Machine-learning estimates for materials that may not exist (not first-principles results).

Within ML-DFT (r2SCAN), Ti2Si (Immm, no. 71) is found to have a bulk modulus B of 138 GPa. The V_Cu defect in Ca9Cu2Zn4O14 (C2/m, no. 12) was studied in ML-hybrid DFT (HSE06) (remark: further charges may be stable), where its (0/−1) charge transition level above the VBM equals 0.84 eV. NiCdIr2O8 (C2/m, no. 12) was studied in ML-PBE0, where its predicted VBM–CBM gap equals 1.53 eV. Zn3As2O8 (C2/c, no. 15) was studied in ML-DFT (r2SCAN), where its average electron effective mass equals 0.37 m₀.